Estimated by a model fitted to DFT

Calculations on a complex of a Sr atom occupying a Ge site and an O interstitial in diamond-cubic Ge (space group Fd-3m) with ML-predicted HSE06 yield a binding energy (positive if they attract) (Sr_Ge(0) + O_i(0) → Sr_Ge–O_i(0)) of 0.96 eV.
With ML-estimated HSE06, we obtain for the nearest-neighbour pair of the Cu interstitial and a single F atom replacing O in alpha-Al2O3 (space group R-3c) (remark: shallow levels aren't counted) a ε(0/-2) − E_V of 7.57 eV.
With estimated HSE06, we obtain for Bi on C's site next to Cl on Si's site in 4H-SiC (space group P63mc) (remark: shallow levels aren't counted) a -1/-2 level below the conduction band minimum of 0.24 eV.
Calculations on P substituting Ti and migrating via a Ti vacancy in rock-salt TiN with estimated r2SCAN yield an activation energy for migration of 3.63 eV.